Surrogate-model predictions

{"compound": "BeO", "space_group": "P63mc", "system": "Cu migration by the vacancy mechanism, wurtzite, on Be's site, paired with a vacancy of Be, charge -2", "method": "estimated DFT-r2SCAN", "migration barrier [eV]": 1.9}
{"compound": "ZnO", "space_group": "P63mc", "system": "B migration by the interstitial mechanism, wurtzite, charge -1", "method": "ML-estimated DFT-r2SCAN", "migration barrier [eV]": 1.35}
{"compound": "anatase TiO2", "space_group": "I4_1/amd", "system": "interstitial P (P_{i}) diffusion, q = +1", "method": "ML-estimated DFT-r2SCAN", "migration barrier [eV]": 1.37}
{"compound": "hexagonal BN", "space_group": "P6_3/mmc", "system": "interstitial Cr (Cr_{i}) diffusion, q = 0", "method": "ML-predicted DFT-r2SCAN", "migration barrier [eV]": 0.23}